Approximate values: calculated results with some random noise added.

In approximate DFT (r2SCAN), the binding energy (positive if they attract) (Se_As(+1) + H_i(+1) → Se_As–H_i(+2)) associated with Se on As's site next to interstitial H in zinc-blende GaAs (F-43m) is 0.1 eV.
Within the approximate DFT (r2SCAN) approximation, the binding energy (positive if they attract) (Ge_C(0) + H_i(0) → Ge_C–H_i(0)) for the H interstitial neighboring a substitutional Ge impurity in cubic diamond (C) (remark: Ge_C–H_i(0) is lower with its parts further apart) takes the value about -0.02 eV.
In approximate DFT (r2SCAN), the binding energy (positive if they attract) (Al_Ga(0) + Zr_Ga(+1) → Al_Ga–Zr_Ga(+1)) associated with Ga-site Zr neighboring Ga-site Al in β-Ga2O3 (C2/m, monoclinic) is 0.09 eV.
Result for O-site N neighboring Si-site Al in zircon (ZrSiO4) (remark: the host may rearrange around N_O(+4)), approximate PBE0 level, binding energy (positive if they attract) (Al_Si(-1) + N_O(+4) → Al_Si–N_O(+3)): 3.9 eV.
The binding energy (positive if they attract) (N_O(-1) + Sc_Hf(-1) → N_O–Sc_Hf(-2)) obtained with approximate PBE0 for N on O's site next to Sc on Hf's site in monoclinic HfO2 (P21/c) is about -0.45 eV.
